ML-r2SCAN+rVV10 predicts that glassy B52C42O6 (mass density 2.287 g cm⁻³) (remark: a learned potential made the glass) has a formation energy relative to the pure elements of 0.1 eV/atom. ML-r2SCAN+rVV10 predicts that SnS2 monolayer/ZrSiSe has a W_ad (unrelaxed) of 0.2 J/m2. ML-r2SCAN+U predicts that Sr6ScFeRh2O12 (Pmn21) has an E_f of -2.7 eV/atom. ML-DFT-r2SCAN gives a Sc2Ge2SeF13(010) slab (P-1) a VBM depth below vacuum of 7.3 eV.